# Output of a DFT surrogate (not simulated directly)

With ML-HSE, we obtain for P3 Pb5 Sb2 Se15 [P2₁/c, no. 14] a predicted band-gap energy of 1.82 eV.
Calculations on a (023) slab of N1 Sn1 Zr3 [Cmcm, no. 63] with ML-r²SCAN yield a WF of 3.66 eV.
With ML-r²SCAN, we obtain for Bi2 Se1 Y3 [Immm, no. 71] a modulus of rigidity of 39.6 GPa.
Calculations on Sr16Zr7TeO32 [P4/mmm] with ML-r2SCAN0 yield a ΔEf of -3.26 eV/atom.
With ML-RPBE, we obtain for the (131) surface of W5Co6 [Cmmm] a H adsorption energy (RPBE) of -0.69 eV.
With an ML model of a dielectric-dependent hybrid + SOC, we obtain for the Ba₀.₅Ca₀.₅Zr₀.₂₅Sn₀.₇₅O₃/BiLuO₃ heterojunction on LaAl₀.₅Ga₀.₅O₃(001) (remark: this method failed a lab check) a valence band discontinuity ΔEv (positive if higher in Ba₀.₅Ca₀.₅Zr₀.₂₅Sn₀.₇₅O₃) of -1.93 eV.
Calculations on the Ga₀.₆₈₇₅In₀.₃₁₂₅As/ZnSe₀.₅S₀.₅ heterojunction on GaAs(001) with ML-HSE06 + SOC (remark: this method failed a lab check) yield a conduction band discontinuity ΔEc (positive if higher in ZnS₀.₅Se₀.₅) of 0.49 eV.
Calculations on Ba1 Ge2 Y1 Zn2 [Pmm2, no. 25] with ML-GGA-PBEsol yield an electrical resistivity at 300 K of 62 micro-ohm cm.
Calculations on Cu6 Gd1 Li1 O8 [P2/m, no. 10] with ML-r2SCAN+U yield an electron band mass of 1.98 mₑ.
Calculations on H in an interstitial position in As3 Zn2 [C2/m, no. 12] with ML-r2SCAN with HSE06 band edges (remark: further charges may be stable) yield a trap level Et − Ev (0/+1) of 0.82 eV.
With ML-HSE06+D3, we obtain for Gd2 Ge1 Mo1 O8 [I4̄, no. 82] a predicted band-gap energy of 3.85 eV.
With ML-r²SCAN, we obtain for B solute in Ni at 850 K a Gibbs free energy of grain boundary segregation of -1.58 eV.
With ML-r2SCAN+rVV10, we obtain for glassy Hf-B-Si-O-N (cation ratio Hf:B:Si = 47:36:17, N/(N+O) = 0.58) (remark: a learned potential made the glass) a mass density of 6.60 g/cc.
With ML-r2SCAN with HSE06 band edges, we obtain for H in an interstitial position in Au1 In1 Zr1 [F4̄3m, no. 216] (under the most favorable growth conditions for the defect) (remark: further charges may be stable) a defect formation energy at mid-gap of 1.11 eV.
With ML-r2SCAN+U and HSE06, we obtain for Cr1 Dy1 O4 [I4₁22, no. 98] an ε_inf of 4.12.
Calculations on the (110) surface of CaSc2BeO5 [Pna21] with an ML model of the study of adsorption in HSE06+D4 (starting from r2SCAN's structures) yield an adsorption energy E_ads of OH calculated using HSE06 with the D4 dispersion correction of 0.63 eV.
With ML-r²SCAN, we obtain for the (010) surface of Ta3RhC4 [C2/m] a WF of 3.97 eV.
With ML-HSE, we obtain for Ag3 C1 N2 Pd3 Sr6 [R3m, no. 160] a predicted band-gap energy of 0.00 eV.
Calculations on a film of Ti₅Ge₃ on CdTe(001) with ML-r²SCAN yield an interfacial energy σ of 0.61 J m-2.
With ML-r2SCAN+rVV10, we obtain for a (121) slab of ordered RbCdI₀.₅Cl₂.₅ [Pmc2₁, no. 26] a specific surface energy of 0.31 J m-2.
Calculations on La2 O5 V1 [C2/c, no. 15] with ML-r2SCAN+U yield an electron band mass of 7.6 mₑ.
With ML-r²SCAN, we obtain for glassy Zn₀.₅In₀.₂₈Si₀.₁₅Ga₀.₀₇Ox (remark: a learned potential made the glass) a zero-frequency dielectric constant of 12.2.
With ML-r2SCAN+rVV10, we obtain for As1 At1 Se1 [P2₁/c, no. 14] a hole mass of 1.03 mₑ.
With ML-r2SCAN+rVV10, we obtain for Ba1 Rh5 Sb3 [Cmcm, no. 63] a predicted band-gap energy of 0.00 eV.